Estimates for ideal, clean interfaces

With estimated r2SCAN+rVV10, we obtain for Pm-3n W(110) on Cmcm Fe3Al2Si4(010) a work of separation of 5.4 J/m2.
Calculations on the P6$_{3}$/mmc Er(10-10)/Fm-3m DyH$_{2}$(110) interface with estimated r2SCAN+rVV10 yield a work of separation of 1.8 J/m2.
With estimated r2SCAN+rVV10, we obtain for the Fm-3m Li$_{3}$Sb(111)/R-3 CaMgC$_{2}$O$_{6}$(10-14) interface a work of separation of 0.8 J/m2.
Calculations on Na(110) deposited on RhSi(001) (FeSi structure) with estimated r2SCAN+rVV10 (remark: this method has passed no lab check, and failed one on pairs that react) yield a work of separation of 1.5 J/m2.
Calculations on NiAl(110) on PtSi(210) (MnP structure) with estimated r2SCAN+rVV10 (remark: this method has passed no lab check, and failed one on pairs that react) yield a work of separation of 2.5 J/m2.
Calculations on the P-6m2 NbN(10-10)/Fm-3m Fe$_{3}$Al(100) interface with estimated r2SCAN+rVV10 yield a work of separation of 4.5 J/m2.
With estimated r2SCAN+rVV10, we obtain for the Fm-3m LiF(100)/I-42d ZnGeAs$_{2}$(100) interface a work of separation of 0.2 J/m2.
Calculations on the P6$_{3}$/mmc PdTe(10-10)/F-43m AlAs(100) interface with estimated r2SCAN+rVV10 (remark: this method failed a lab check: work of separation) yield a work of separation of 1.5 J/m2.
Calculations on the P6/mmm LaGa$_{2}$(10-12)/Fm-3m KCl(100) interface with estimated r2SCAN+rVV10 (remark: this method failed a lab check: work of separation) yield a work of separation of 0.5 J/m2.
With estimated r2SCAN+rVV10, we obtain for a film of I222 Ag2BaSnSe4 (001) on Fm-3m Cs2PtCl6 (100) a work of separation of 0.3 J/m2.
With estimated r2SCAN+rVV10, we obtain for the P6$_{3}$/mmc TiSe(10-10)/Immm Sr$_{2}$PdO$_{3}$(001) interface (remark: this method failed a lab check: work of separation) a work of separation of 0.4 J/m2.
Calculations on the R-3m RbHoS$_{2}$(0001)/Immm K$_{2}$PtS$_{2}$(011) interface with estimated r2SCAN+rVV10 yield a work of separation of 0.5 J/m2.
With estimated r2SCAN+rVV10, we obtain for the Pm-3m LaMg(100)/P6$_{3}$/mcm Hf$_{5}$Ge$_{3}$(0001) interface a work of separation of 2.3 J/m2.
Calculations on I-42m Cu2CdGeTe4(001) on Fm-3m PbS(100) with estimated r2SCAN+rVV10 yield a work of separation of 0.5 J/m2.
Calculations on the P6$_{3}$/mmc Ti$_{3}$AlC$_{2}$(0001)/P-42$_{1}$m BaS$_{3}$(100) interface with estimated r2SCAN+rVV10 (remark: this method failed a lab check: work of separation) yield a work of separation of 4.4 J/m2.
Calculations on CuPd(110) on Ti-ended Ti2AlC(0001) (211 MAX structure) with estimated r2SCAN+rVV10 (remark: this method has passed no lab check, and failed one on pairs that react) yield a work of separation of 4.8 J/m2.